compound, symmetry, theory, result
CuH6O14Pb4Te2, P-1, ML-r2SCAN+U, paramagnetic Curie temperature θp -5 K
intermetallic VNiAl4, Cmcm, ML-r²SCAN, interband imaginary permittivity ε″ at 0.5 eV 36.0
barium calcium zinc antimonide BaCaZnSb2, Cmc21, ML-r2SCAN+rVV10 and r2SCAN, h⁺ polaron eff. mass 0.313 mₑ
Fe2Tm2O7, Fd-3m, ML-r2SCAN+U, root-mean-square Fermi velocity 2.87 ×10⁵ m/s